# Predictions of a model fitted to DFT for materials that may not exist

With ML-r2SCAN+rVV10, we obtain for Ba₂Ge₄Se₃S₃ (space group Pca2₁) a universal anisotropy index of 0.34.
Calculations on CaAuInAl (space group C2/m) with ML-r²SCAN yield a universal anisotropy index of 0.49.
With ML-r²SCAN, we obtain for Mg₃Ge₂As₂SeS₉ (space group P1̄) a universal anisotropy index of 1.77.
With ML-r2SCAN+rVV10, we obtain for K₂Ca₆HgTe₅S₁₈ (space group P1) a universal anisotropy index of 0.75.
With ML-r²SCAN, we obtain for Ni₂Ru₅Pt (space group I4/mmm) a universal anisotropy index of 0.40.
Calculations on Ba₄Mg₇In₃Cu₆ (space group P2₁) with ML-r²SCAN yield a universal anisotropy index of 0.39.
Calculations on Ba₈Ga₃Ag₄Rh₄ (space group P4/mmm) with ML-r²SCAN yield a universal anisotropy index of 0.58.
Calculations on InGa₂AlSb₄ (space group I4̄2m) with ML-r2SCAN+rVV10 yield a universal anisotropy index of 0.47.
With ML-r²SCAN, we obtain for Tm2Ir5C3 (space group P4/mbm) a universal anisotropy index of 0.46.
With ML-r²SCAN, we obtain for BiSn(SeO₄)₂ (space group P2₁/m) a universal anisotropy index of 2.26.
With ML-r²SCAN, we obtain for BiInO₃ (space group Cmcm) a universal anisotropy index of 0.76.
Calculations on Ba3NiIrO6 (space group R-3c) with ML-r2SCAN+U yield a universal anisotropy index of 0.45.
With ML-r2SCAN+U, we obtain for VNi₂W₅O₁₆ (space group P3m1) a universal anisotropy index of 0.41.
Calculations on NbMg2Pt (space group P4/mmm) with ML-r²SCAN yield a universal anisotropy index of 1.99.
Calculations on Zr2SiCu7 (space group P4mm) with ML-r²SCAN yield a universal anisotropy index of 1.51.
Calculations on BaSr₆Mg₂ (space group C2/m) with ML-r²SCAN yield a universal anisotropy index of 1.42.